Surrogate-model predictions

{"compound": "orthorhombic V3B4 (001)/monoclinic Zn2V2O7 (111) junction", "method": "ML-r2SCAN+rVV10", "remark": "this method failed a lab check: work of separation", "interfacial work of separation [J/m2]": 3}
{"compound": "cubic Rb2O (111)/rhombohedral RbDyO2 (10-11) junction", "method": "ML-r2SCAN+rVV10", "interfacial work of separation [J/m2]": 0.5}
{"compound": "Pb (001)/δ-MoN-structured MoN (10−10)", "method": "ML-r2SCAN+rVV10", "remark": "this method has passed no lab check, and failed one on pairs that react", "interfacial work of separation [J/m2]": 1}
{"compound": "orthorhombic ZrSi (010)/hexagonal TiB2 (0001) junction", "method": "ML-r2SCAN+rVV10", "interfacial work of separation [J/m2]": 4.9}
{"compound": "cubic YB12 (111)/cubic MgSe2 (100) junction", "method": "ML-r2SCAN+rVV10", "remark": "this method failed a lab check: work of separation", "interfacial work of separation [J/m2]": 1.2}
{"compound": "P63/mmc Er(0001) on Fm-3m HfO2(111)", "method": "ML-r2SCAN+rVV10", "remark": "this method failed a lab check: work of separation", "interfacial work of separation [J/m2]": 2.3}
{"compound": "tetragonal Zr2Si (101)/hexagonal MnTe (10-12) junction", "method": "ML-r2SCAN+rVV10", "remark": "this method failed a lab check: work of separation", "interfacial work of separation [J/m2]": 1.8}
{"compound": "La(111) on V-ended VB2(0001) (aluminium diboride structure)", "method": "ML-r2SCAN+rVV10", "remark": "this method has passed no lab check, and failed one on pairs that react", "interfacial work of separation [J/m2]": 3.1}
{"compound": "tetragonal MoSi2 (110)/monoclinic Co2Al9 (101) junction", "method": "ML-r2SCAN+rVV10", "interfacial work of separation [J/m2]": 3.2}
{"compound": "Cmcm La3TaO7(110) on R-3m KLaO2(0001)", "method": "ML-r2SCAN+rVV10", "interfacial work of separation [J/m2]": 0.5}
{"compound": "orthorhombic Ag2GeS3 (110)/tetragonal SnO2 (110) junction", "method": "ML-r2SCAN+rVV10", "interfacial work of separation [J/m2]": 1}
{"compound": "monoclinic Hf2Te (001)/cubic LaCd (110) junction", "method": "ML-r2SCAN+rVV10", "interfacial work of separation [J/m2]": 1.4}